Approximate values: calculated results with some random noise added.

Going by approximate r2SCAN, the valence band offset ΔEv (positive if lower in Ge) for the interface between the GaAs film and the Ge(001) substrate should be about -0.74 eV.
For Hg0.125Cd0.875Te/CdS0.125Se0.125Te0.75 on CdTe(001), the valence band offset ΔEv (positive if lower in CdS0.125Se0.125Te0.75) expected from approximate HSE06+SOC is 0.07 eV.
Applied to a defect pair of lanthanum on the strontium site and a titanium vacancy (La(Sr)–V(Ti)) in antiferrodistortive strontium titanate (remark: sensitive to the host's soft mode; the perfect host can distort, which the reference lacks; La_Sr–v_Ti can rearrange into a lower defect), approximate HSE06 gives the metastable (-1/-2) level's depth below the conduction band minimum as 1.8 eV.
Approximate r2SCAN | diffusion of nickel-site magnesium via nickel vacancies in nickel (Ni) | activation energy of the diffusion coefficient | 2.71 eV
For the valence band offset ΔEv (positive if lower in GeTe) of tetragonal BiOBr (001) on top of cubic GeTe (100), approximate r2SCAN+rVV10 with HSE06 band edges yields -3.6 eV.
Within approximate HSE06, the (0/-2) level relative to the valence band maximum for In vacancy in InGaZnO4 (P2/m, an ordered alloy) (remark: the host may rearrange around v_In(0)) comes to about 1.5 eV.
